Estimated by a model fitted to DFT

At the estimated HSE06 level, the 1NN complex of one Li atom in an interstitial position with an extra H atom between lattice sites in m-HfO2 (remark: shallow levels aren't counted) shows a 0/-2 level relative to the VBM of 5.69 eV. According to estimated HSE06, the 1NN complex of a single F interstitial with C substituting for N in hexagonal GaN (remark: shallow levels aren't counted) has a +2/0 level, VBM-referenced of 0.92 eV.